ML estimates for real and hypothetical materials (not first-principles results)

When monoclinic intermetallic LuScPt2Nb2 [C2/c] is calculated with ML-DFT (r2SCAN), the compression modulus is 150 GPa.
We ran ML-r²SCAN+rVV10 on the (061) surface of Rb2Th2Se5 [Cmcm] and found that its surface formation energy is 0.5 J/m2.
When Si (110) covered by ScGa2, with Pt segregation is calculated with ML-r²SCAN with HSE06 band edges (remark: this method failed a lab check), the electron injection barrier is 0.5 eV.
We ran ML-DFT (r2SCAN) on SrYSn4Ge4 [P4mm] and found that its G-modulus is 24 GPa.
When tetragonal barium cerium sodium oxide (Ba2CeNa4O8) [I4/mmm] is calculated with ML-DFT (r2SCAN), the estimated bandgap is 0.2 eV.
When the rutile-type TiO2 (100)/NiAl (110) interface is calculated with ML-r²SCAN+rVV10 (remark: this method failed a lab check), the interface separation energy is 0.8 J/m2.
When orthorhombic PdH6C4O4 [P21212] is calculated with ML-hybrid DFT (HSE06), the estimated bandgap is 3.7 eV.
We ran ML-r²SCAN+rVV10 on the Re-terminated ReB2 (0001)/AgMg (110) interface (remark: this method failed a lab check) and found that its interface separation energy is 2.9 J/m2.
We ran ML-r²SCAN+rVV10 with HSE06 band edges on an orthorhombic SrCaGe (100)/orthorhombic BaI2 (101) junction, fit 2 and found that its valence-band edge of SrCaGe above that of BaI2 is 3.2 eV.
When orthorhombic SrCaSn (100) on a hexagonal ZnO (10-10) substrate is calculated with ML-r²SCAN+rVV10 (remark: this method failed a lab check), the work of separation per unit area is 1.6 J/m2.
We ran ML-hybrid DFT (HSE06) on a (100) slab of monoclinic YTeF [P21/m] (from the bulk band edges) and found that its ionization potential (IP) is 5.4 eV.
When monoclinic intermetallic Th2Bi2Ga [C2/c] is calculated with ML-r²SCAN, quasi-harmonic to first order, the α_V/3 at 300 K (r2SCAN) is 11 10⁻⁶/K.